Properties predicted by machine learning for materials that may not exist

When orthorhombic Rb$_{2}$Al$_{13}$As$_{2}$Pd$_{17}$ (Amm2, no. 38) is calculated with ML-r2SCAN meta-GGA, the DOS at E$_{F}$ is 0.31 per eV per atom.
When Li4InSnN2 (P4mm) is calculated with ML-r2SCAN meta-GGA, the DOS at E$_{F}$ is 0.14 per eV per atom.
When tetragonal Y$_{5}$AlCu$_{4}$ (P4/mmm, no. 123) is calculated with ML-r2SCAN meta-GGA, the DOS at E$_{F}$ is 0.59 per eV per atom.
We ran ML-r2SCAN meta-GGA on triclinic Fe$_{7}$Co$_{4}$Zn (P-1, no. 2) and found that its DOS at E$_{F}$ is 0.42 per eV per atom.
We ran ML-r2SCAN meta-GGA on tetragonal LaPtZnGa$_{2}$ (P4/nmm, no. 129) and found that its DOS at E$_{F}$ is 0.50 per eV per atom.
We ran ML-r2SCAN meta-GGA on Ga4Pd2In3 (C2/m) and found that its DOS at E$_{F}$ is 0.30 per eV per atom.
We ran ML-r2SCAN meta-GGA on Sc3PdTa3Ge2 (P-62m) and found that its DOS at E$_{F}$ is 0.68 per eV per atom.
When Cs3NaPu2I9 (C2/m, no. 12) is calculated with ML-r²SCAN+U, the DOS at E$_{F}$ is 0.44 per eV per atom.
We ran ML-r2SCAN meta-GGA on orthorhombic Fe$_{5}$Nb$_{2}$Zr (Pbam, no. 55) and found that its DOS at E$_{F}$ is 0.63 per eV per atom.
When tetragonal Ta$_{5}$ZnAl$_{4}$ (P4/mmm, no. 123) is calculated with ML-r2SCAN meta-GGA, the DOS at E$_{F}$ is 0.51 per eV per atom.
When La2Rh3IrSn4 (Im-3) is calculated with ML-r2SCAN meta-GGA, the DOS at E$_{F}$ is 0.62 per eV per atom.
We ran ML-r2SCAN meta-GGA on ScYNi8C2 (P6/mmm) and found that its DOS at E$_{F}$ is 0.66 per eV per atom.
We ran ML-r2SCAN meta-GGA on trigonal TaPd$_{3}$Ru (P-3m1, no. 164) and found that its DOS at E$_{F}$ is 0.69 per eV per atom.
We ran ML-r²SCAN+U on tetragonal ordered SrZr$_{0.5}$Ti$_{1.5}$Pa$_{2}$O$_{6}$ (P4/mmm, no. 123) and found that its DOS at E$_{F}$ is 0.32 per eV per atom.
We ran ML-r2SCAN meta-GGA on monoclinic Ta$_{3}$Nb$_{2}$V (C2/m, no. 12) and found that its DOS at E$_{F}$ is 1.1 per eV per atom.
We ran ML-r²SCAN+rVV10 on Ni2InTe3 (P-3m1) and found that its DOS at E$_{F}$ is 0.38 per eV per atom.
When orthorhombic Pd$_{3}$Pt$_{3}$RhAu (Pmma, no. 51) is calculated with ML-r2SCAN meta-GGA, the DOS at E$_{F}$ is 1.2 per eV per atom.
We ran ML-r2SCAN meta-GGA on orthorhombic Co$_{3}$Cu$_{2}$Ga$_{3}$ (Cmcm, no. 63) and found that its DOS at E$_{F}$ is 0.38 per eV per atom.
We ran ML-r2SCAN meta-GGA on Ca14Sc2Pd13 (I4/mmm) and found that its DOS at E$_{F}$ is 0.35 per eV per atom.
We ran ML-r2SCAN meta-GGA on orthorhombic Nb$_{6}$AuBi (Pmma, no. 51) and found that its DOS at E$_{F}$ is 1.0 per eV per atom.
When hexagonal TiIr$_{6}$Sn$_{6}$ (P6/mmm, no. 191) is calculated with ML-r2SCAN meta-GGA, the DOS at E$_{F}$ is 0.38 per eV per atom.
When trigonal ordered CaPt$_{2}$Ga$_{1.5}$Al$_{0.5}$ (P3m1, no. 156) is calculated with ML-r2SCAN meta-GGA, the DOS at E$_{F}$ is 0.40 per eV per atom.
We ran ML-r2SCAN meta-GGA on tetragonal ScPt$_{2}$In$_{4}$ (P4/mmm, no. 123) and found that its DOS at E$_{F}$ is 0.40 per eV per atom.
When orthorhombic La$_{3}$ScSn$_{2}$ (Pnma, no. 62) is calculated with ML-r2SCAN meta-GGA, the DOS at E$_{F}$ is 0.60 per eV per atom.